amorphous SiHfAlON (24.7 at.% Si, 8.1 at.% Hf, 7.7 at.% Al, 23.8 at.% O and 35.7 at.% N) | ML-r2SCAN+rVV10 (remark: a learned potential made the glass) | density 4.52 g/cm³
amorphous C85Ag12Al3 oxide | ML-r2SCAN+rVV10 (remark: a learned potential made the glass) | density 3.38 g/cm³
amorphous N-Zr-Co (36 at.% Zr and 9 at.% Co, balance N) | ML-DFT-r2SCAN (remark: a learned potential made the glass) | density 5.95 g/cm³
amorphous hafnium zirconium yttrium oxide (Zr/(Hf+Zr+Y) = 0.28, Y/(Hf+Zr+Y) = 0.15) | ML-r2SCAN+rVV10 (remark: a learned potential made the glass) | density 7.77 g/cm³
amorphous S-Ga-Na (12 at.% Ga and 5 at.% Na, balance S) | ML-r2SCAN+rVV10 (remark: a learned potential made the glass) | density 2.42 g/cm³
amorphous silicon zirconium calcium boron oxide (Si0.81Zr0.08Ca0.07B0.04O1.91) | ML-r2SCAN+rVV10 (remark: a learned potential made the glass) | density 2.48 g/cm³
amorphous Ge-Se-Te (33 at.% Se and 28 at.% Te, balance Ge) | ML-r2SCAN+rVV10 (remark: a learned potential made the glass) | density 4.89 g/cm³
amorphous Zr-Hf-Si-O (cation ratio Zr:Hf:Si = 50:37:13) | ML-r2SCAN+rVV10 (remark: a learned potential made the glass) | density 6.56 g/cm³
amorphous Ge-Se-Te-Sb (26 at.% Se, 25 at.% Te and 20 at.% Sb, balance Ge) | ML-r2SCAN+rVV10 (remark: a learned potential made the glass) | density 5.35 g/cm³
amorphous Te-Se-Al (41 at.% Se and 9 at.% Al, balance Te) | ML-r2SCAN+rVV10 (remark: a learned potential made the glass) | density 5.04 g/cm³
amorphous Mo55Al28Sc17 oxynitride with 50% N | ML-r2SCAN+rVV10 (remark: a learned potential made the glass) | density 4.98 g/cm³
amorphous Pd-B-Ti-Hf (34 at.% B, 14 at.% Ti and 4 at.% Hf, balance Pd) | ML-DFT-r2SCAN (remark: a learned potential made the glass) | density 8.74 g/cm³
amorphous Ti40B42Si18 | ML-DFT-r2SCAN (remark: a learned potential made the glass) | density 4.39 g/cm³
amorphous Ti4B | ML-DFT-r2SCAN (remark: a learned potential made the glass) | density 4.53 g/cm³
amorphous Fe70Al22Hf8 | ML-DFT-r2SCAN (remark: a learned potential made the glass) | density 7.44 g/cm³
amorphous Al-Se-Te (26 at.% Se and 16 at.% Te, balance Al) | ML-r2SCAN+rVV10 (remark: a learned potential made the glass) | density 3.74 g/cm³
amorphous Mo86Te14 oxynitride with 64% N | ML-r2SCAN+rVV10 (remark: a learned potential made the glass) | density 5.82 g/cm³
amorphous tin gallium germanium silicon oxide (Ga/(Sn+Ga+Ge+Si) = 0.16, Ge/(Sn+Ga+Ge+Si) = 0.11, Si/(Sn+Ga+Ge+Si) = 0.05) | ML-r2SCAN+rVV10 (remark: a learned potential made the glass) | density 5.98 g/cm³
amorphous Ge-Ta-Sb (36 at.% Ta and 25 at.% Sb, balance Ge) | ML-r2SCAN+rVV10 (remark: a learned potential made the glass) | density 9.76 g/cm³
amorphous SiAlON (28.6 at.% Si, 10.6 at.% Al, 36.5 at.% O and 24.3 at.% N) | ML-r2SCAN+rVV10 (remark: a learned potential made the glass) | density 2.80 g/cm³
amorphous Hf50Zr29La16Al5 oxynitride with 31% N | ML-r2SCAN+rVV10 (remark: a learned potential made the glass) | density 7.68 g/cm³
amorphous tantalum titanium zirconium germanium oxide (Ti/(Ta+Ti+Zr+Ge) = 0.17, Zr/(Ta+Ti+Zr+Ge) = 0.14, Ge/(Ta+Ti+Zr+Ge) = 0.06) | ML-r2SCAN+rVV10 (remark: a learned potential made the glass) | density 6.64 g/cm³
amorphous zinc zirconium gallium oxide (Zr/(Zn+Zr+Ga) = 0.2, Ga/(Zn+Zr+Ga) = 0.05) | ML-r2SCAN+rVV10 (remark: a learned potential made the glass) | density 5.50 g/cm³
amorphous Mo34Sb44S22 | ML-r2SCAN+rVV10 (remark: a learned potential made the glass) | density 6.41 g/cm³
amorphous Cr42Ta58 | ML-DFT-r2SCAN (remark: a learned potential made the glass) | density 13.39 g/cm³
amorphous aluminum silicon boron oxide (Si/(Al+Si+B) = 0.28, B/(Al+Si+B) = 0.08) | ML-r2SCAN+rVV10 (remark: a learned potential made the glass) | density 2.78 g/cm³
amorphous Ge24Se37Te39 | ML-r2SCAN+rVV10 (remark: a learned potential made the glass) | density 4.82 g/cm³
amorphous tin boron germanium oxide (Sn0.81B0.12Ge0.07O1.94) | ML-r2SCAN+rVV10 (remark: a learned potential made the glass) | density 6.07 g/cm³
amorphous Ti53Al26Te21 oxide | ML-r2SCAN+rVV10 (remark: a learned potential made the glass) | density 4.14 g/cm³
amorphous barium strontium hafnium zirconium oxide (Sr/(Ba+Sr+Hf+Zr) = 0.2, Hf/(Ba+Sr+Hf+Zr) = 0.18, Zr/(Ba+Sr+Hf+Zr) = 0.09) | ML-r2SCAN+rVV10 (remark: a learned potential made the glass) | density 5.81 g/cm³
amorphous As12In4Se84 | ML-r2SCAN+rVV10 (remark: a learned potential made the glass) | density 4.40 g/cm³
amorphous Te-S-Ge (36 at.% S and 28 at.% Ge, balance Te) | ML-r2SCAN+rVV10 (remark: a learned potential made the glass) | density 4.17 g/cm³